# Values estimated by a neural network (not first-principles results)

With ML-DFT (r2SCAN), we obtain for the Ga<sub>3</sub>Pd–amorphous hafnium silicate interface (remark: a learned potential made the glass) an unrelaxed work of separation of 0.34 J/m².

Calculations on titanium aluminum technetium nitride (Ti<sub>4</sub>AlTcN<sub>2</sub>) in No. 187 with ML-DFT (r2SCAN) yield a ΔH<sub>f</sub> of -1.22 eV/atom.

With ML-r²SCAN+rVV10, we obtain for CdP<sub>2</sub>Cl<sub>4</sub> in No. 55 a hole effective mass m<sub>p</sub>* of 1.82 m0.

Calculations on RbSbF<sub>6</sub> (rubidium hexafluoroantimonate) in No. 132 with ML-DFT (r2SCAN) yield a hole effective mass m<sub>p</sub>* of 12.5 m0.

With ML-DFT (r2SCAN), we obtain for the (201) face of Sr<sub>2</sub>Zn intermetallic in No. 62 a surface energy γ of 0.46 J/m².

Calculations on strontium carbide (Sr<sub>2</sub>C<sub>3</sub>) in No. 43 with ML-HSE06 with spin-orbit coupling where it matters, averaged at 300 K, over all directions yield an average effective mass of holes with the HSE06 hybrid functional of 1.18 m0.

With ML-r²SCAN+rVV10, we obtain for BaTe<sub>2</sub>F<sub>10</sub> in No. 15 a ΔH<sub>f</sub> of -2.78 eV/atom.

With ML-DFT (r2SCAN), we obtain for Ba<sub>3</sub>Mg<sub>6</sub>CrFe<sub>5</sub>Cu in No. 65 a ΔH<sub>f</sub> of 0.18 eV/atom.

With ML-DFT (r2SCAN), we obtain for CaMn<sub>2</sub>AsP in No. 107 a bulk modulus of 54 GPa.

Calculations on terbium zirconium selenide (Tb<sub>3</sub>ZrSe<sub>6</sub>) in No. 58 with ML-DFT (r2SCAN) yield a bulk modulus of 77 GPa.

With ML-r²SCAN+rVV10, we obtain for monolayer PdS2 on TiS2 an unrelaxed work of separation W<sub>sep</sub> of 0.27 J/m².

With ML-DFT (r2SCAN), we obtain for Ba7PtGa4 in Cm an intraband plasma frequency of 1.46 eV.